Estimated by a model fitted to DFT

With estimated HSE06, we obtain for the As_Ga-N_i complex in hexagonal GaN a binding energy (attraction positive) for As_Ga(+2) + N_i(0) → As_Ga–N_i(+2) of 0.45 eV.

Calculations on platinum on the silicon site paired with an iron interstitial in silicon with ML-estimated HSE06 yield a E_B (neutral) of 0.99 eV.